| Formula | Symmetry | Case | Theory | Remark | Result |
|---|---|---|---|---|---|
| orthorhombic ordered Hg0.25Zn0.75Se | Pmn21, orthorhombic | selenium-on-mercury antisite (Se_Hg), in the growth that favours it most | ML-r2SCAN+rVV10 with HSE06 band edges | further charges may be stable | formation energy with Fermi level in mid gap 1.46 eV |
| monoclinic ordered Gd2Te0.5S2.5 | C2/m, monoclinic | gadolinium vacancy (V_Gd), in the growth that favours it most | ML-r2SCAN with HSE06 band edges | further charges may be stable | formation energy with Fermi level in mid gap 2.28 eV |
| monoclinic MgAl2SiN4 | Pc, monoclinic | interstitial hydrogen atom (H_i) | an ML model of the study of a defect (r2SCAN, against HSE06's band edges) | further charges may be stable | defect's formation energy in mid-gap, under the growth that favours it 2.05 eV |
| As16O21S3 | P-1 | O vacancy, in the growth that favours it most | ML-r2SCAN+rVV10 with HSE06 band edges | further charges may be stable | formation energy with Fermi level in mid gap 1.17 eV |
| triclinic Ba8Al10O5(BO3)12 | P-1, triclinic | strontium-on-barium substitution (Sr_Ba), in the growth that favours it most | ML-r2SCAN with HSE06 band edges | further charges may be stable | formation energy with Fermi level in mid gap 0.12 eV |
| monoclinic Ca2P2S6 | P21/c, monoclinic | interstitial hydrogen atom (H_i), in the growth that favours it most | ML-r2SCAN with HSE06 band edges | further charges may be stable | formation energy with Fermi level in mid gap 1.75 eV |
| tetragonal ordered AlSb0.75As0.25 | I-42m, tetragonal | arsenic-on-aluminum antisite (As_Al), in the growth that favours it most | ML-r2SCAN+rVV10 with HSE06 band edges | further charges may be stable | formation energy with Fermi level in mid gap 2.13 eV |
| orthorhombic LaPS | Pnma, orthorhombic | chlorine-on-sulfur substitution (Cl_S), in the growth that favours it most | ML-r2SCAN with HSE06 band edges | further charges may be stable | formation energy with Fermi level in mid gap -0.33 eV |
| orthorhombic MgAsS2Cl | Pnma, orthorhombic | arsenic vacancy (V_As), in the growth that favours it most | ML-r2SCAN with HSE06 band edges | further charges may be stable | formation energy with Fermi level in mid gap 1.29 eV |
| orthorhombic (H3O)LiSO4 | Pna21, orthorhombic | fluorine-on-oxygen substitution (F_O), in the growth that favours it most | ML-r2SCAN with HSE06 band edges | further charges may be stable | formation energy with Fermi level in mid gap 1.24 eV |
| Si | P63/mmc | interstitial H, in the growth that favours it most | ML-r2SCAN with HSE06 band edges | further charges may be stable | formation energy with Fermi level in mid gap 2.26 eV |
| trigonal BaSr2MgSi2O8 | P-3m1, trigonal | aluminum-on-magnesium substitution (Al_Mg), in the growth that favours it most | ML-r2SCAN with HSE06 band edges | further charges may be stable | formation energy with Fermi level in mid gap -0.19 eV |
| monoclinic Al5SbSi2Te4 | C2/m, monoclinic | aluminum vacancy (V_Al), in the growth that favours it most | ML-r2SCAN+rVV10 with HSE06 band edges | further charges may be stable | formation energy with Fermi level in mid gap 1.87 eV |
| monoclinic LaInO3 | P21/m, monoclinic | hafnium-on-lanthanum substitution (Hf_La), in the growth that favours it most | ML-r2SCAN with HSE06 band edges | further charges may be stable | formation energy with Fermi level in mid gap 0.08 eV |
| rhombohedral NaRhO2 | R-3m, rhombohedral | native sodium interstitial (Na_i), in the growth that favours it most | ML-r2SCAN with HSE06 band edges | further charges may be stable | formation energy with Fermi level in mid gap 4.21 eV |
| Mg5Be7As8 | P3m1 | W on As's site, in the growth that favours it most | ML-r2SCAN+rVV10 with HSE06 band edges | further charges may be stable | formation energy with Fermi level in mid gap 3.06 eV |
| orthorhombic Ag3NbSe2S2 | Cmm2, orthorhombic | sulfur vacancy (V_S), in the growth that favours it most | ML-r2SCAN+rVV10 with HSE06 band edges | further charges may be stable | formation energy with Fermi level in mid gap 2.10 eV |
| monoclinic Hf3Se2S4 | C2/m, monoclinic | arsenic-on-sulfur substitution (As_S), in the growth that favours it most | ML-r2SCAN+rVV10 with HSE06 band edges | further charges may be stable | formation energy with Fermi level in mid gap 1.34 eV |
| SnO | Pmn21 | Y on Sn's site | an ML model of the study of a defect (r2SCAN+rVV10, against HSE06's band edges) | further charges may be stable | defect's formation energy in mid-gap, under the growth that favours it 2.12 eV |
| RbTl2LaSeS2 | P21/c | P on S's site, in the growth that favours it most | ML-r2SCAN with HSE06 band edges | further charges may be stable | formation energy with Fermi level in mid gap 0.95 eV |
| Sr2P2Se6 | P21/c | Se vacancy, in the growth that favours it most | ML-r2SCAN+rVV10 with HSE06 band edges | further charges may be stable | formation energy with Fermi level in mid gap 0.57 eV |
| AcH2I | P-3m1 | Te on I's site | an ML model of the study of a defect (r2SCAN+rVV10, against HSE06's band edges) | further charges may be stable | defect's formation energy in mid-gap, under the growth that favours it 2.46 eV |
| MgGeAs2 | I-42d | interstitial B, in the growth that favours it most | ML-r2SCAN with HSE06 band edges | further charges may be stable | formation energy with Fermi level in mid gap 3.81 eV |
| hexagonal ordered Cs0.5Rb0.5Se | P-62m, hexagonal | cesium-on-selenium antisite (Cs_Se), in the growth that favours it most | ML-r2SCAN+rVV10 with HSE06 band edges | further charges may be stable | formation energy with Fermi level in mid gap 1.76 eV |